Estimated by a model fitted to DFT

ML-estimated HSE06 predicts that a complex of Fe on the Hf sublattice and C substituting for O at nearest-neighbour separation in ferroelectric orthorhombic HfO2 (remark: shallow levels aren't counted) has a ε(-1/-3) − E_V of 3.75 eV.
estimated HSE06 predicts that a complex of Cl substituting for C and P occupying one Si site at nearest-neighbour separation in 3C-SiC (remark: shallow levels aren't counted) has a transition level above valence band (+2/+1) of 2.04 eV.